Task: estimate the ML-r2SCAN result for an ErAu2/ZnO(000-1) Schottky contact.
Answer: areal energy density of the interface -2.19 J/m^2